Learned estimates of DFT results (not calculations)

Calculations on a (110) slab of β-LiGaO2 (from the bulk band edges) with ML-r²SCAN yield an IP of 7.20 eV.
Calculations on the (10-11) surface of CaFe2O(BO3)2 (R32) (from the bulk band edges) with ML-HSE06 yield an IP of 7.71 eV.
With ML-r²SCAN, we obtain for ZrRu deposited on AlP(001) an interface energy of 0.84 J/m2.
Calculations on TlAlO3 (No. 33) with ML-HSE06 yield a predicted electronic band gap of 2.33 eV.
Calculations on W2SbTe3 (No. 31) with ML-r²SCAN yield a bulk resistivity at room temperature of 84 micro-ohm cm.
Calculations on Nb in dilute solid solution in fcc Ag with ML-r²SCAN yield a solution energy relative to the elemental solute of 1.84 eV.
With ML-r²SCAN, we obtain for Ga2Si2O7 (No. 12) a shear modulus of 84 GPa.
With ML-r²SCAN+rVV10 with HSE06 band edges, we obtain for monolayer GaTe on Pb(100) (remark: this method failed a lab check) an electron injection barrier of 0.49 eV.